Estimates, from a fitted model

ML-estimated formation enthalpy [eV/atom]
Te8O23 (P2/c) | -1.0
LaCo3 | -0.10
Ce2PrLuI2O5 | -3.4
TeHgO4 | -0.9
RuC2F6 | -1.6
MgH4(BrO)2 | -1.4
Mn2O5F4 | -1.4
BiS0.7Se0.3I | -0.39